Surrogate-model predictions

formula & symmetry & system & theory & remark & result \\
\hline
β-Si3N4 & - & substitutional Ge on the Si sublattice paired with an extra, interstitial Be atom & surrogate HSE06 & shallow levels aren't counted & +2/0 thermodynamic level (from VBM) 2.65 eV \\
monoclinic HfO2 & P21/c & Na on Hf's site next to Zr on Hf's site & ML-HSE06 & shallow levels aren't counted & ε(+1/0) above the valence band maximum 0.63 eV \\
bixbyite Y2O3 & - & Ca atom occupying an Y site next to a Cu interstitial & surrogate HSE06 & shallow levels aren't counted & ε(+1/0) referenced to the valence band edge 2.51 eV \\
HfZrO4 & Pc & nearest-neighbor pair of interstitial Fe and an Al atom occupying a Zr site, an ordered alloy & ML-estimated HSE06 & shallow levels aren't counted & +3/+2 ionization level above the VBM 1.04 eV \\